Surrogate-model predictions

ML-DFT (r2SCAN) gives interstitial vanadium diffusion in Al5Y3O12 (Ia-3d, cubic) (garnet, q=+2) a migration barrier of 1.1 eV. ML-hybrid DFT (HSE06) predicts that W_i diffusion in GaN (q=+1) has a migration barrier of 1.33 eV. estimated DFT (r2SCAN) predicts that vacancy-assisted diffusion of substitutional Hf on Cd sites in CdTe (q=0) has a migration barrier of 1.31 eV. surrogate DFT (r2SCAN) gives Hf_i diffusion in Ga2O3 (C2/m, monoclinic) (β-phase, q=+2) a migration barrier of 1.78 eV. estimated DFT (r2SCAN) gives Mn migration by the vacancy mechanism in Al2O3 (C2/m) (θ-phase, on Al's site, paired with a vacancy of Al, charge -3) a migration barrier of 2.48 eV. ML-predicted hybrid DFT (HSE06) gives S_i diffusion in AlLaO3 (R-3c, rhombohedral) (rhombohedral, q=-2) a migration barrier of 1.26 eV. ML-estimated DFT (r2SCAN) predicts that vacancy-assisted diffusion of substitutional Se on O sites in HfO2 (Pca21, orthorhombic) (polar orthorhombic, q=-2) has a migration barrier of 3.38 eV. ML-predicted hybrid DFT (HSE06) predicts that Pd_i diffusion in SiO2 (P3221, trigonal) (α-quartz, q=+2) has a migration barrier of 0.58 eV. ML-estimated hybrid DFT (HSE06) gives Cr_i diffusion in InP (q=+2) a migration barrier of 1.02 eV. ML-DFT (r2SCAN) gives Co migration by the interstitial mechanism in BN (P63/mmc) (hexagonal, charge 0) a migration barrier of 0.14 eV. estimated DFT (r2SCAN) predicts that vacancy-assisted diffusion of substitutional Co on Si sites in SiC (P63mc, hexagonal) (4H, q=-1) has a migration barrier of 3.69 eV. ML-estimated hybrid DFT (HSE06) gives C_i diffusion in BAs (F-43m, cubic) (zinc-blende, q=-1) a migration barrier of 1.25 eV. ML-predicted DFT (r2SCAN) predicts that N_i diffusion in GaP (q=0) has a migration barrier of 1.33 eV. surrogate DFT (r2SCAN) predicts that Pt_i diffusion in In2O3 (Ia-3, cubic) (bixbyite, q=+4) has a migration barrier of 1.79 eV. ML-DFT (r2SCAN) predicts that vacancy-assisted diffusion of substitutional Li on La sites in La2O3 (P-3m1, trigonal) (hexagonal, q=-5) has a migration barrier of 1.27 eV. ML-predicted DFT (r2SCAN) predicts that Cd migration by the vacancy mechanism in Ru (P63/mmc) (hcp, on Ru's site, paired with a vacancy of Ru) has a migration barrier of 2.43 eV.